# Values estimated by a neural network for real and hypothetical materials

| crystal | space group | method | optical reflectivity R at 550 nm [%] |
|---|---|---|---|
| SrPdSn₆ | No. 123 | ML-r2SCAN | 66.6 |
| Sc₃CNS | No. 164 | ML-r2SCAN | 32.5 |
| La₂V₄Ho₃ | No. 64 | ML-r2SCAN | 57.2 |
| VAlB₄ | No. 191 | ML-r2SCAN | 51.3 |